Estimated by a model fitted to DFT

Cu3TaTe4(110) [P-43m] with a RuAl(110) [Pm-3m] overlayer / estimated r²SCAN+rVV10 (remark: this method failed a lab check: work of separation) / work of separation 1.3 J/m^2